Estimates for ideal, clean interfaces

With estimated r2SCAN+rVV10, we obtain for the Au(111) (Fm-3m)/Zr5Si3(0001) (P6_3/mcm) interface an interface separation energy of 3.61 J m-2.
With estimated r2SCAN+rVV10, we obtain for the Sb2Te(0001) (P-3m1)/ZnS(10-10) (P6_3mc) [4H polytype] interface (remark: this method failed a lab check: work of separation) an interface separation energy of 0.28 J m-2.
With estimated r2SCAN+rVV10, we obtain for the Ti6O(0001) (P-31c)/SrCuAs(0001) (P6_3/mmc) interface (remark: this method failed a lab check: work of separation) an interface separation energy of 1.03 J m-2.
With estimated r2SCAN+rVV10, we obtain for the Nb5Si3(101) (I4/mcm)/RuP2(010) (Pnnm) interface (remark: this method failed a lab check: work of separation) an interface separation energy of 3.61 J m-2.
Calculations on P-62m TaN(10-10) on Fm-3m AgBr(110) with estimated r2SCAN+rVV10 (remark: this method failed a lab check: work of separation) yield an interface separation energy of 1.98 J m-2.
Calculations on CoAl(110) bonded to B-terminated VB2(0001) with estimated r2SCAN+rVV10 (remark: this method has passed no lab check, and failed one on pairs that react) yield a work of interfacial separation per unit area of 4.07 J m-2.
Calculations on the RbErO2(0001) (R-3m)/MgAl2O4(111) (Fd-3m) interface with estimated r2SCAN+rVV10 yield an interface separation energy of 1.02 J m-2.
Calculations on the PdTe(0001) (P6_3/mmc)/Ni3Se2(10-11) (R32) interface with estimated r2SCAN+rVV10 yield an interface separation energy of 1.26 J m-2.
With estimated r2SCAN+rVV10, we obtain for the Sr(0001) (P6_3/mmc)/GaS(0001) (P6_3/mmc) interface (remark: this method failed a lab check: work of separation) an interface separation energy of 0.91 J m-2.
With estimated r2SCAN+rVV10, we obtain for the BaMg2Bi2(10-11) (P-3m1)/Zr3GeO8(101) (I-42m) interface an interface separation energy of 1.38 J m-2.
Calculations on the ZrGe(001) (Pnma)/Mg(0001) (P6_3/mmc) interface with estimated r2SCAN+rVV10 yield an interface separation energy of 1.67 J m-2.
With estimated r2SCAN+rVV10, we obtain for the BaSiO3(001) (P2_12_12_1)/KErS2(10-14) (R-3m) interface an interface separation energy of 0.54 J m-2.